Machine-learning estimates, not calculations

crystal & functional & remark & work of separation [J m-2] \\
\hline
film of half-Heusler ZrCoBi (110) on rhombohedral BiAlO$_3$ (11$\bar{2}$0) & ML-r2SCAN+rVV10 & - & 2.4 \\
film of hexagonal LaCu$_2$ (10$\bar{1}$1) on hexagonal Ti (0001) & ML-r2SCAN+rVV10 & - & 2.9 \\
P6/mmm LaZn5(11-21) on Pm-3n Mo3Ga(110) & ML-r2SCAN+rVV10 & - & 3.5 \\
film of anti-Ruddlesden-Popper Ca$_4$P$_2$O (001) on orthorhombic BaBr$_2$ (100) & ML-r2SCAN+rVV10 & - & 0.3 \\
P63/mmc Ta2GaC(0001) on Fm-3m K2Se(111) & ML-r2SCAN+rVV10 & this method failed a lab check: work of separation & 0.5 \\
film of orthorhombic Ag$_2$SeO$_4$ (011) on α-Ge$_3$N$_4$ (10$\bar{1}$0) & ML-r2SCAN+rVV10 & - & 1.7 \\
Co(0001) on ZnO(10−10) (wurtzite structure) & ML-r2SCAN+rVV10 & this method failed a lab check: a work of adhesion's change between two substrates & 1.8 \\
film of cubic ZrRh$_3$ (100) on trigonal CaZn$_2$As$_2$ (10$\bar{1}$1) & ML-r2SCAN+rVV10 & this method failed a lab check: work of separation & 2.6 \\